{"formula": "interface of In₀.₁₂₅Ga₀.₈₇₅As₀.₂₅Sb₀.₇₅ with Al₀.₂₅In₀.₇₅Sb grown on GaSb(001)", "xc": "ML-HSE06+SOC", "remark": "this method failed a lab check", "electron barrier from the first layer into the second [eV]": 0.47}
{"formula": "interface of Al₀.₇₅In₀.₂₅N with Ga₀.₃₁₂₅Al₀.₆₈₇₅N grown on GaN(101̄0)", "xc": "ML-HSE06+SOC", "remark": "this method failed a lab check", "electron barrier from the first layer into the second [eV]": 0.66}
{"formula": "interface of MgTe₀.₆₂₅S₀.₃₇₅ with GaP₀.₃₇₅As₀.₆₂₅ grown on GaAs₀.₁₂₅P₀.₈₇₅(001)", "xc": "ML-HSE06+SOC", "remark": "this method failed a lab check", "electron barrier from the first layer into the second [eV]": 0.31}
{"formula": "interface of Ga₀.₈₇₅In₀.₁₂₅As with Zn₀.₈₁₂₅Hg₀.₁₈₇₅S grown on GaAs(001)", "xc": "ML-HSE06+SOC", "remark": "this method failed a lab check", "electron barrier from the first layer into the second [eV]": -0.02}
{"formula": "interface of Hg₀.₅Cd₀.₅Se₀.₆₈₇₅Te₀.₃₁₂₅ with Cd₀.₅₆₂₅Hg₀.₄₃₇₅Se grown on InAs₀.₆₂₅P₀.₃₇₅(110)", "xc": "ML-HSE06+SOC", "remark": "this method failed a lab check", "electron barrier from the first layer into the second [eV]": -0.12}
{"formula": "interface of Ga₀.₅Al₀.₅As with Al₀.₃₇₅Ga₀.₆₂₅As₀.₇₅P₀.₂₅ grown on AlAs₀.₅P₀.₅(001)", "xc": "ML-HSE06+SOC", "remark": "this method failed a lab check", "electron barrier from the first layer into the second [eV]": 0.01}
{"formula": "GaAs0.9375Sb0.0625/In0.0625Ga0.9375As on GaAs(001)", "xc": "ML-HSE06+SOC", "remark": "this method failed a lab check", "electron barrier from the first layer into the second [eV]": -0.04}
{"formula": "interface of In₀.₈₁₂₅Al₀.₀₆₂₅Ga₀.₁₂₅As with GaSb₀.₈₁₂₅As₀.₁₈₇₅ grown on AlP₀.₃₁₂₅Sb₀.₆₈₇₅(110)", "xc": "ML-HSE06+SOC", "remark": "this method failed a lab check", "electron barrier from the first layer into the second [eV]": 0.71}